Machine-learning estimates, not calculations

Crystal	Theory	Remark	Work of separation [J m-2]
FePd (101) [P4/mmm]/KNdTe2 (10-11) [R-3m] interface	surrogate r2SCAN+rVV10	this method failed a lab check: work of separation	0.9
F-43m AlSb(110) on R-3m CdCN2(01-12)	surrogate r2SCAN+rVV10	-	0.6